ML-r2SCAN+U+rVV10 gives orthorhombic Sr2HfTiO6 (100) (Pnma) a specific surface energy of 1.49 J/m^2. ML-r²SCAN predicts that tetragonal CoNi2Sn2 (112) (P4/nmm) has a specific surface energy of 1.10 J/m^2. ML-r2SCAN+rVV10 gives orthorhombic Y4PtTe3 (021) (Cmmm) a specific surface energy of 0.81 J/m^2. ML-r2SCAN+rVV10 gives orthorhombic CrVO4 (001) (Cmmm) a specific surface energy of 1.27 J/m^2. ML-r2SCAN+rVV10 predicts that orthorhombic Be2TeSe (010) (Cmmm) has a specific surface energy of 0.46 J/m^2. ML-r²SCAN gives tetragonal BaPdPtRhIn (100) (P4/nmm) a specific surface energy of 0.98 J/m^2. ML-r2SCAN+rVV10 gives orthorhombic SnPoO3 (210) (Pnma) a specific surface energy of 0.37 J/m^2. ML-r²SCAN gives orthorhombic Zr2AuZn (110) (Pmmn) a specific surface energy of 1.57 J/m^2. ML-r2SCAN+rVV10 gives the (210) surface of NaMg2GaTe4 (Pc) a specific surface energy of 0.40 J/m^2. ML-r²SCAN predicts that orthorhombic BaCa2WN4 (001) (Pbca) has a specific surface energy of 0.91 J/m^2. ML-r²SCAN gives the (211) surface of Pd3Te (Pm-3n) a specific surface energy of 0.70 J/m^2. ML-r2SCAN+rVV10 gives the (103) surface of Co2NiGa2 (I4/mmm) a specific surface energy of 1.98 J/m^2. ML-r²SCAN gives the (010) surface of Pb2ReO6 (P21/c) a specific surface energy of 0.31 J/m^2. ML-r2SCAN+rVV10 predicts that monoclinic KTl2UBr8 (001) (P2/m) has a specific surface energy of 0.17 J/m^2. ML-r²SCAN gives monoclinic La2RhCd (10-3) (P2_1/m) a specific surface energy of 0.77 J/m^2. ML-r²SCAN gives rhombohedral LiAmSe2 (01-18) (R-3m) a specific surface energy of 0.43 J/m^2.